Estimated by a model fitted to DFT

* cubic diindium trioxide, Sc atom occupying an In lattice site complexed with a W atom occupying an In lattice site (ScIn–WIn): estimated HSE06 hybrid DFT pair binding energy for neutral defects (isolated defects minus complex) 0.16 eV
* monoclinic HfO2 (space group P21/c), Sc on Hf's site next to interstitial Fe: ML-predicted HSE06 hybrid DFT pair binding energy for neutral defects (isolated defects minus complex) 3.58 eV
* wurtzite ZnO (space group P63mc), Ag on Zn's site next to interstitial Cu: ML-estimated HSE06 hybrid DFT pair binding energy for neutral defects (isolated defects minus complex) 2.36 eV
* corundum (aluminum(III) oxide), S atom occupying an O lattice site complexed with an O monovacancy (SO–VO): estimated HSE06 hybrid DFT pair binding energy for S_{O}²⁺ + V_{O}²⁺ ⇌ (S_{O}–V_{O})⁴⁺ (isolated defects minus complex) -0.34 eV
* β-gallium sesquioxide, F interstitial complexed with a Fe interstitial (Fᵢ–Feᵢ): estimated HSE06 hybrid DFT pair binding energy for Fᵢ⁻ + Feᵢ⁺ ⇌ (Fᵢ–Feᵢ)⁰ (isolated defects minus complex) 0.7 eV
* α-quartz silicon(IV) oxide, Sb atom occupying a Si lattice site complexed with an O monovacancy (SbSi–VO): ML-estimated HSE06 hybrid DFT pair binding energy for Sb_{Si}⁰ + V_{O}⁰ ⇌ (Sb_{Si}–V_{O})⁰ (isolated defects minus complex) 2.5 eV
* 4H-carborundum, Na interstitial complexed with a vanadium interstitial: ML-predicted HSE06 hybrid DFT pair binding energy for neutral defects (isolated defects minus complex) 1.22 eV
* monoclinic zirconium(IV) oxide (space group P2₁/c, No. 14), Hf atom occupying a Zr lattice site complexed with a K interstitial (Hf_{Zr}–Kᵢ): ML-HSE06 hybrid DFT pair binding energy for Hf_{Zr}⁰ + Kᵢ⁻ ⇌ (Hf_{Zr}–Kᵢ)⁻ (isolated defects minus complex) 0.11 eV
* wurtzite GaN (space group P63mc), P on Ga's site next to P on N's site: ML-estimated HSE06 hybrid DFT pair binding energy for P_{Ga}⁰ + P_{N}⁰ ⇌ (P_{Ga}–P_{N})⁰ (isolated defects minus complex) 1.04 eV
* diamond cubic Si (space group Fd-3m), Ga on Si's site next to interstitial vanadium (V, which isn't a vacancy): ML-HSE06 hybrid DFT pair binding energy for Fermi level in the middle of the gap (isolated defects minus complex) 0.97 eV
* carbon (space group Fd3̄m, No. 227), substitutional Ga complexed with a F interstitial (Ga_{C}–Fᵢ): estimated HSE06 hybrid DFT pair binding energy for Fermi level in the middle of the gap (isolated defects minus complex) -0.74 eV
* indium gallium zinc oxide (space group P2/m, No. 10), Al atom occupying a Ga lattice site complexed with Zn on the O site (AlGa–ZnO), alloy with ordered site occupancy: estimated HSE06 hybrid DFT pair binding energy for neutral defects (isolated defects minus complex) 0.04 eV
* ordered Hf₀.₅Zr₀.₅O₂ (space group Pc, No. 7), La atom occupying a Zr lattice site complexed with a W atom occupying a Zr lattice site (LaZr–WZr), alloy with ordered site occupancy: estimated HSE06 hybrid DFT pair binding energy for La_{Zr}⁻ + W_{Zr}³⁻ ⇌ (La_{Zr}–W_{Zr})⁴⁻ (isolated defects minus complex) -0.07 eV
* zinc-blende indium monophosphide (space group F4̄3m, No. 216), Fe atom occupying an In lattice site complexed with a Li interstitial (Fe_{In}–Liᵢ): ML-HSE06 hybrid DFT pair binding energy for neutral defects (isolated defects minus complex) 1.14 eV
* 2H-WSe2 (space group P63/mmc), Sn on W's site next to Zn on W's site: ML-estimated HSE06 hybrid DFT pair binding energy for neutral defects (isolated defects minus complex) 0.39 eV